Approximate values: calculated results with some random noise added.

Next is 1L WSe2 in contact with Au(100), where approximate r2SCAN+rVV10 puts the work of separation without relaxation at 0.61 J m-2.
Q: What is the approximate PBE0 binding energy E_b ((In_Hf–Sn_Hf)^{×} from In_Hf^{×} + Sn_Hf^{×}, positive = bound) for In on Hf's site next to Sn on Hf's site in monoclinic HfO2 (P21/c)? A: about -0.05 eV.
Approximate r²SCAN | arsenic in titanium at 900 K | grain boundary segregation energy for the lowest-energy site | about -0.38 eV
Approximate r²SCAN | Re3Ta on amorphous SiO2 (remark: a learned potential made the glass) | ideal work of separation with unrelaxed surfaces | about 2.2 J m-2
The value we adopt for the approximate r2SCAN+rVV10 with HSE06 band edges E_c(WS2) - E_c(SiC) of WS2(0001) [P63/mmc] grown on SiC(111)B [F-43m] is about -0.8 eV.
Turning to vacancy-assisted diffusion of substitutional platinum on titanium sites in titanium (#194, hcp), the approximate r²SCAN activation energy of diffusion amounts to about 2.93 eV.
The approximate r²SCAN functional places the relative energy of the most stable configuration found at 4.57 Å separation (q = +2, closest pair set to zero) for the Ga_Zn-F_O associate in zinc(II) oxide at about -0.5 eV.
The entry for the H_i-Ge_Si associate in silicon records the approximate r²SCAN binding energy E_b ((Ge_Si–H_i)^{•} from Ge_Si^{×} + H_i^{•}, positive = bound) as 0.4 eV.
As for Ca on Ga's site next to Mg on Ga's site in wurtzite GaN (P63mc), the binding energy E_b ((Ca_Ga–Mg_Ga)′ from Ca_Ga^{×} + Mg_Ga′, positive = bound) with approximate HSE comes out at about 0.31 eV.
Note on La on Hf's site next to W on Hf's site in HfZrO4 (Pc, an ordered alloy) (remark: some electrons of La_Hf–W_Hf(-4) may be the host's own): (−2/−4) level's depth below the conduction band minimum with approximate HSE is 0.86 eV.
Approximate r²SCAN puts the binding energy E_b ((Ca_Ga–Li_i)^{•} from Ca_Ga^{×} + Li_i^{•}, positive = bound) for Ca on Ga's site next to interstitial Li in wurtzite GaN (P63mc) at about 0.38 eV.
Our approximate HSE estimate of the binding energy E_b (neutral defects, positive = bound) for Al on Hf's site next to N on O's site in HfZrO4 (Pc, an ordered alloy) is about 1.56 eV.
Turning to interstitial F at the Si0.75Ge0.25/Si(001) interface (1.69·10¹⁴ at./cm²) (remark: the alloy is an ordered stand-in), the approximate HSE energy to move the dopant from the silicon interior to the Si0.75Ge0.25 interior amounts to about -0.1 eV.
